Machine-learning estimates for real and hypothetical materials (not calculations).

Compound	Symmetry	Functional	Result
Nd₃Sc₁₂Tl₅Ir₉	I4/mmm	ML-r2SCAN	states at the Fermi level 0.492 per eV per atom
MgPo2GeSe	Pna21	ML-r2SCAN	electron density of states mass 0.38 m_e